Learned estimates of DFT results for materials that may not exist:

compound, space group, method, conduction-band effective mass [m0]
Li4Fe5MoPd2O15, Pnma, ML-r2SCAN+U, 3.4
KDyTe₂, "P3m1, no. 156", ML-r2SCAN+rVV10, 0.53
Sr₂ZnWO₆, "P3m1, no. 156", ML-DFT-r2SCAN, 2.12
Ga32As8P23N, I-42m, ML-DFT-r2SCAN, 0.28